Machine-learning estimates, not calculations

cubic HfC(100) on top of β-CdUO$_{4}$(010) | surrogate r2SCAN+rVV10 (remark: this method failed a lab check: work of separation) | ideal work of separation (W$_{sep}$): 1.2 J/m²
Pm-3m TbMg(110) on P2/c Lu2WO6(101) | surrogate r2SCAN+rVV10 (remark: this method failed a lab check: work of separation) | ideal work of separation (W$_{sep}$): 2.4 J/m²
Fm-3m Co(110) on P41212 SiO2(100) | surrogate r2SCAN+rVV10 (remark: this method failed a lab check: work of separation) | ideal work of separation (W$_{sep}$): 2.5 J/m²
C40 TaGe$_{2}$(10$\bar{1}$0) on top of cubic LuPd(100) | surrogate r2SCAN+rVV10 | ideal work of separation (W$_{sep}$): 3.5 J/m²
body-centered tetragonal In(101) on top of rock-salt LiF(100) | surrogate r2SCAN+rVV10 (remark: this method failed a lab check: work of separation) | ideal work of separation (W$_{sep}$): 0.3 J/m²
fcc Rh(110) on top of pyrite-type RuTe$_{2}$(100) | surrogate r2SCAN+rVV10 (remark: this method failed a lab check: work of separation) | ideal work of separation (W$_{sep}$): 2.4 J/m²
R-3m AgScO2(11-20) on Pnma BaCO3(100) | surrogate r2SCAN+rVV10 | ideal work of separation (W$_{sep}$): 0.9 J/m²
monoclinic Ni$_{5}$Ge$_{3}$(110) on top of fcc Pd(110) | surrogate r2SCAN+rVV10 | ideal work of separation (W$_{sep}$): 4.1 J/m²